These calculated values have been blurred a little, so none is exact.

Note that the approximate r2SCAN meta-GGA grain boundary segregation energy per defect for the W Σ3(112) GB with interstitial F (site 1), interstitial Si (site 3) and substitutional S (tight site) in a 3× supercell is about -0.2 eV.
The approximate r2SCAN (VASP, unrelaxed, k points: 2, spin orbit: False) functional places the change in electron barrier height (ΔΦB,n) for indium replacing silicon at site 1 (surrounded by 1 Ge and 3 Si) in atomic layer 2 of sample 4 of an amorphous Ti₀.₃₃(Si,Ge)0.67 contact on Si₀.₅Ge₀.₅ at about 0.17 eV.
According to approximate r2SCAN+rVV10 with HSE06 band edges, the ΔEv (bottom layer relative to the top layer) for MoSeTe on WSe2 (remark: this method failed a lab check: barrier for holes) equals about -0.20 eV.
Note that the approximate r2SCAN meta-GGA ε(1-/0) − Ev for B on Mg's site next to Ti on Mg's site in MgO (Fm-3m) (remark: B_Mg–Ti_Mg can rearrange into a lower defect) is 5.12 eV.
Checked the approximate HSE06 with spin–orbit coupling ΔEv (first layer relative to the second layer) for the interface of In₀.₅₆₂₅Al₀.₄₃₇₅As₀.₉₃₇₅Sb₀.₀₆₂₅ with AlSb₀.₅₆₂₅As₀.₄₃₇₅ on InP(001) and got -0.19 eV.
The value we adopt for the approximate r2SCAN+rVV10 with HSE06 band edges ΔEv (film relative to the substrate) of a film of ZnGa₂O₄(110) on AlAs(110) is about -2.93 eV.
[approximate r2SCAN meta-GGA] The (0 0 1) in-plane migration barrier for Al migration by the interstitial mechanism in La2O3 (P-3m1, hexagonal, charge +3) (remark: The lowest form distorts the whole of the smaller supercell, so paths through it had only the larger one's lighter search; The lowest form's or the saddle's largest moves, in the smaller cell and then in HSE06, add up to over 0.8 Å, so HSE06's value is less sure) is 1.6 eV.
For the work of interfacial separation per unit area for Be(0001) bonded to Al₂O₃(0001) (corundum structure) (remark: this method failed its lab check), the approximate r2SCAN+rVV10 value is about 1.0 J/m².
For a film of Bi₂Te₃(0001) on ZnTe(111)B, we find the approximate r2SCAN+rVV10 with HSE06 band edges ΔEc (film relative to the substrate) to be -2.6 eV.
We report the approximate r2SCAN+rVV10 with HSE06 band edges ΔEc (film relative to the substrate) for a film of RbDyO₂(0001) on InGaSb₂(112) [zincblende (110)] (remark: 4f levels left out) as 4.49 eV.
When P21/c Ag2SiS3(001) on Fm-3m CaO(100) is treated with approximate r2SCAN+rVV10 with HSE06 band edges, the ΔEv (film relative to the substrate) is about 0.09 eV.
With approximate HSE06 hybrid DFT, the partition energy E_part (in In₀.₅Al₀.₅P − in In₀.₅Ga₀.₅P) for Si replacing Al, Ga or In at the interface of In₀.₅Al₀.₅P grown on (001) In₀.₅Ga₀.₅P (1.55·10¹⁴ at./cm²) is 0.16 eV.
The ΔEv (first layer relative to the second layer) that approximate HSE06 with spin–orbit coupling assigns to the interface of InSb₀.₁₈₇₅P₀.₈₁₂₅ with AlSb₀.₆₂₅P₀.₃₇₅ on InP(001) is -0.12 eV.
Applied to Ruᵢ migration in ZrO₂ (zirconium dioxide) (P2₁/c, monoclinic, +4 charge state, unpaired electrons: 2), approximate r2SCAN meta-GGA gives the E_mig along [1 0 1] as about 2.86 eV.
The table lists the approximate r2SCAN+rVV10 with HSE06 band edges ΔEv (film relative to the substrate) for a film of InGa₃N₄(010) [wurtzite (11-20)] on AlGa₃N₄(010) [wurtzite (11-20)] as about 0.7 eV.
For reference, the approximate r2SCAN meta-GGA work of separation with slabs frozen at the interface geometry for HfY on amorphous ZrO2 (remark: a learned potential made the glass) is about 4.50 J/m².
If you need the complex binding energy (neutral pair from neutral constituents, positive = bound) for Ga replacing Ti paired with Nb replacing Ti (Ga(Ti)–Nb(Ti)) in rutile titania (P4₂/mnm) (remark: sensitive to the host's soft mode), approximate HSE06 hybrid DFT gives about 2.6 eV.
